Estimates, from a fitted model

# ML-estimated refractive index n; ML-estimated linear thermal expansion coefficient [ppm/K]
Ir₀.₂₀₁Ti₀.₄₆₉S₂, 3.13 13.0
CsFe2Cl5, 1.73 25.1
BaH₁₂I₂O₆, 1.64 26.9
Na₂CaBaV₂O₈, 1.82 15.2
Li₁₄ZnWO₁₁, 1.81 20.6
Ga₂Hf₄Se₁₁, 3.11 10.6
Y2Te4Se11, 3.70 16.1
KPtCl₃, 1.85 33.4
CdAg₂SO₅, 1.84 12.4
K₃NaAl₃Br₁₂Cl, 1.63 34.5
Ca₀.₉La₀.₂₁Ti₀.₇₉Fe₀.₁O₃, 2.28 10.9
NaTiBO₄, 1.87 13.2
NaBeP, 2.79 19.1
Sr₃Sb₂, 3.34 17.9
RbLi₂BO₃, 1.56 23.0
KPr₂Sb₃O₁₁, 1.92 9.1
Pr3Y5Re2O19, 2.12 8.2
Ca₂LiReN₄, 2.35 13.0
NaH₄ClO₅, 1.46 38.5
LiLu₀.₉₉Ho₀.₀₁F₄, 1.47 13.9
KSr₂AlGe₉O₂₂, 1.72 7.0
Cs2Zn2O3, 1.84 18.1
Na₃O₄P, 1.50 22.1
Tm4Sc2Ge4O17, 1.88 5.0
Ni₂Ag₆C₄SO₁₆, 1.87 18.9
SiAl₂H₀.₀₅O₄.₀₉F₁.₉₅, 1.60 7.8
CoNbO3·H2O, 2.09 11.9
Zn₁.₉Cd₀.₁CuAs₂O₈, 1.85 8.4
Tl8V2Ge3F30, 1.61 24.0
TmFeS₀.₃O₂.₇, 2.14 9.4
Sr2TiIrO6, 1.84 8.5
RbVOF₄, 1.59 29.3